Every entry in this file is a machine-learned estimate of what the listed functional would return, not a calculated or measured result. Some random noise has been added.

Estimated neutral complex binding energy for the Si-on-La substitution adjacent to a single Ru interstitial in La2O3 (ML-estimated HSE06): 1.2 eV.
Applied to a complex of the Li-on-Al substitution and the O-on-As substitution at nearest-neighbour separation in zinc-blende AlAs, ML-estimated HSE06 gives the neutral-pair binding energy as about 2.65 eV.
The ML-estimated HSE06 data give the complex binding energy (sum of the two neutral formation energies minus that of the neutral pair) for the first-neighbour pair formed by a single Sn atom replacing Ce and the Mn interstitial in fluorite CeO2 as 1.77 eV.
If you need the defect binding energy (pair and separate parts all uncharged, positive means bound) for a pair of adjacent defects in HfZrO4 (Pc) comprising F substituting for O and Zn occupying one Hf site, ML-estimated HSE06 gives 5.02 eV.
ML-estimated HSE06 | a pair of adjacent defects in monoclinic ZrO2 comprising the S_O substitutional defect and an extra B atom between lattice sites (remark: all defects neutral) | pairwise binding energy | 0.2 eV
The ML-estimated HSE06 number for the neutral-pair binding energy (positive when the pair is more stable than its separate neutral parts) of the Ag_i defect paired with the S_i defect at nearest-neighbour distance in AlAs is 1.3 eV.
Note that the ML-estimated HSE06 binding energy (cost of moving the two defects far apart, all species neutral) for Be at a site normally held by W as a nearest neighbour of Cr at an interstitial site in bulk 2H-WSe2 is about 3.4 eV.
